Neither calculated nor measured, every value below is a machine-learned model's estimate of what the named method would find. Some random noise has been added.

What does ML-estimated r²SCAN give for the dopant segregation energy (best interface site relative to the semiconductor interior, negative if the interface is preferred) of Bi on the Si sublattice at the interface that Si (111) forms with LaCu<sub>2</sub> (relaxed from COD 1524225) (remark: an idealized interface)? about -1.4 eV.
When the Ni (001)/TiO2-terminated cubic perovskite-type SrTiO<sub>3</sub> (001) stack with B at 10.5 atoms per nm² between the layers (remark: this method failed a lab check: a work of adhesion's change between two substrates) is treated with ML-estimated r2SCAN+rVV10, the relaxed work of separation is 2.7 J/m2.
For the work of separation after relaxation of the K (110)/rock salt-type TiC (110) interface with a sheet density of 3.4e14 H atoms per cm² (remark: this method has passed no lab check, and failed one on pairs that react), ML-estimated r2SCAN+rVV10 yields about 0.99 J/m2.
Entry for a layer of Cu (111) on a substrate of Ta-terminated TaN (0001) (tungsten carbide type) with B at 13.5 atoms per nm² sandwiched between them (remark: not checked against measurements): ML-estimated r²SCAN relaxed separation energy per unit area = about 3.1 J/m2.
For the attachment energy (one extra neutral interstitial joining a neutral cluster, positive if bound) of N at an interstitial site held at a vacancy with four Al on neighbouring lattice sites in Si-I, ML-estimated HSE yields 5.4 eV.
This section concerns a vacant Se site adjacent to a single Cd atom replacing Mo in ML MoSe<sub>2</sub>, whose pairing energy (isolated neutral defects minus neutral pair, positive if bound) in ML-estimated HSE is 2.2 eV.
System: a single Ga atom replacing Ge at the buried interface of Y<sub>3</sub>Si<sub>5</sub> (AlB2 type with ordered vacancies)-covered Ge (111) (remark: an idealized interface); functional: ML-estimated r²SCAN; segregation energy (negative when the best interface site is more stable than a site inside the semiconductor): -0.54 eV.
The ML-estimated r²SCAN value of the film-substrate work of separation (including relaxation, with the impurity remaining on the surface where it is more stable) for Rh (001) on Si<sub>3</sub>N<sub>4</sub> (0001) (β-silicon nitride type) with C at an areal density of 10.0 nm^-2 between them (remark: not checked against measurements) is 2.69 J/m2.
For one N atom in place of a host Si atom at the junction of PtGe (MnP type) and Si (111) (remark: an idealized interface), the ML-estimated r²SCAN interface segregation energy is -1.8 eV.
Applied to Ru (0001) on B-type pentoxide-type Ta<sub>2</sub>O<sub>5</sub> (100) with a sheet density of 1.2e15 Cl atoms per cm² trapped beneath the film (remark: this method failed a lab check: a work of adhesion's change between two substrates), ML-estimated r2SCAN+rVV10 gives the relaxed separation work (lower of the values for leaving the impurity on the film or on the substrate) as 0.82 J/m2.
